Estimates for ideal, clean interfaces

With estimated r2SCAN+rVV10, we obtain for the Pb (001)–O-terminated PdCoO2 (0001) (delafossite structure) interface (remark: this method has passed no lab check, and failed one on pairs that react) a separation work of 2.31 J/m².

Calculations on the Ca (111)–O-terminated PdCoO2 (0001) (delafossite structure) interface with estimated r2SCAN+rVV10 (remark: this method has passed no lab check, and failed one on pairs that react) yield a separation work of 5.27 J/m².

With estimated r2SCAN+rVV10, we obtain for Cmce Ga (001) covered by Pmmn CuTe (001) an ideal work of separation (W_sep) of 0.45 J/m².

Calculations on I4/mcm Ta5Si3 (110) covered by Fd-3m LuRh2 (110) with estimated r2SCAN+rVV10 yield an ideal work of separation (W_sep) of 5.27 J/m².

With estimated r2SCAN+rVV10, we obtain for C2/m Pt3Si (10-1) covered by Fd-3m LaRh2 (110) an ideal work of separation (W_sep) of 4.09 J/m².

With estimated r2SCAN+rVV10, we obtain for Fd-3m LaNi2(110) on Fd-3m Y2Ti2O7(110) (remark: this method failed a lab check: work of separation) an ideal work of separation (W_sep) of 1.51 J/m².

Calculations on P-3m1 Sb2Te(0001) on I4/mmm In(101) with estimated r2SCAN+rVV10 yield an ideal work of separation (W_sep) of 0.52 J/m².

With estimated r2SCAN+rVV10, we obtain for Pm-3n V3Si (100) covered by P4/nmm InBi (001) an ideal work of separation (W_sep) of 1.99 J/m².